- holmium gallium oxide Ho3GaO6 (space group Cmc21): ML-r²SCAN shifted to the HSE06 gap Abbe number 49.2
- bismuth tantalum oxide Bi4Ta2O11 (space group P4/nmm): ML-r²SCAN shifted to the HSE06 gap Abbe number 20.9
- Ba13H24Br2O (space group P212121): ML-r²SCAN+rVV10 shifted to the HSE06 gap Abbe number 20.8
- BaLaIO6 (space group C2): ML-r²SCAN shifted to the HSE06 gap Abbe number 42.8
- K2Sn2Sb2As2O15 (space group C2): ML-r²SCAN shifted to the HSE06 gap Abbe number 41.1
- Ni24I40Si2O4 (space group P-1): ML-r²SCAN+rVV10 shifted to the HSE06 gap Abbe number 7.7
- SnK3Si3O9F (space group C2): ML-r²SCAN shifted to the HSE06 gap Abbe number 70
- P11H12N2O3Se (space group P-1): ML-r²SCAN+rVV10 shifted to the HSE06 gap Abbe number 12.0